| Crystal | Space group | System | Method | Remark | Ionization potential (IP) [eV] |
|---|---|---|---|---|---|
| MnSi4P5 | P1 | (112) surface, from the bulk band edges | ML-r²SCAN | - | 5.35 |
| CsAg2P3H6O12 | R3m | (01-18) slab, from the bulk band edges | ML-r²SCAN | - | 5.92 |
| Mg2GeO3 | Cmc2_1 | (110) slab, from the bulk band edges | ML-HSE06 | - | 5.80 |
| CaMn2(P2O7)2 | P1 | (01-1) slab, from the bulk band edges | ML-HSE06 | - | 8.89 |
| orthorhombic perovskite TbRhO3 | - | (010) slab, from the bulk band edges | ML-r²SCAN | 4f levels left out | 5.88 |
| GaAlO3 | Pna2_1 | (100) slab, from the bulk band edges | ML-HSE06 | - | 8.54 |
| Ba3SrCa2Te6 | C2/m | (110) slab, from the bulk band edges | ML-r2SCAN+rVV10 | - | 4.35 |
| Bi12SnO19 | R3 | (2-1-16) slab, from the bulk band edges | ML-r2SCAN+rVV10 | - | 4.56 |
| MgMn2As2 | P-3m1 | (0001) slab, from the bulk band edges | ML-r²SCAN | - | 3.82 |
| MgCd4Se5 | I-4 | (110) surface, from the bulk band edges | ML-HSE06 | - | 6.45 |
| Lu2(C2Te4)(HPTe3)2·4H2O | P-1 | (100) slab, from the bulk band edges | ML-HSE06 | - | 5.04 |
| SrSn2S5 | P2_1 | (12-2) slab, from the bulk band edges | ML-r²SCAN | - | 6.23 |
| Li2BeSiSe4 | I-4 | (100) slab, from the bulk band edges | ML-HSE06 | - | 7.02 |
| Ca4BiSbO | I4mm | (110) slab, from the bulk band edges | ML-HSE06 | - | 2.73 |
| RbAlTe2 | C2/c | (110) slab, from the bulk band edges | ML-HSE06 | - | 4.33 |
| CdIn2HfN4 | I-42m | (110) surface, from the bulk band edges | ML-HSE06 | - | 5.71 |
| Be2AsN3 | Cmc2_1 | (100) slab, from the bulk band edges | ML-HSE06 | - | 7.16 |
| Li3TaTe2Se2 | Cmm2 | (201) slab, from the bulk band edges | ML-HSE06 | - | 5.60 |
| calcium indate (CaIn2O4) | Cmcm | (130) slab, from the bulk band edges | ML-HSE06 | - | 6.00 |
| ZrPtSi | F-43m | (100) slab, from the bulk band edges | ML-HSE06 | - | 4.98 |
| Li2CdGeSe4 | Pmn2_1 | (100) slab, from the bulk band edges | ML-r2SCAN+rVV10 | - | 6.07 |
| Ca5VP4 | P1 | (001) slab, from the bulk band edges | ML-r2SCAN+rVV10 | - | 2.65 |
| ScY3Te6 | P2_1/m | (001) slab, from the bulk band edges | ML-HSE06 | - | 4.99 |
| Cu2CdSiSe2S2 | C2 | (11-1) slab, from the bulk band edges | ML-HSE06 | - | 5.82 |
| KPaP2 | R-3m | (11-20) surface, from the bulk band edges | ML-HSE06 | - | 4.32 |
| bismuth niobate (BiNbO4) | I4_1/amd | (110) slab, from the bulk band edges | ML-r²SCAN | - | 7.55 |
| NaGa(SO4)2 | C2/m | (20-1) slab, from the bulk band edges | ML-HSE06 | - | 9.67 |
| Y2OSe2 | P2_1/c | (13-1) slab, from the bulk band edges | ML-r²SCAN | - | 5.59 |
| ordered Ba3Sb1.5P0.5 | P2_1/c | (010) slab, from the bulk band edges | ML-HSE06 | - | 2.90 |
| molybdenum oxytrifluoride (MoOF3) | P2_1/c | (100) slab, from the bulk band edges | ML-HSE06 | - | 8.22 |
| LiFeTe2 | Pc | (001) slab, from the bulk band edges | ML-r²SCAN | - | 5.31 |
| Sr4PbSe5 | I4 | (110) surface, from the bulk band edges | ML-HSE06 | - | 5.12 |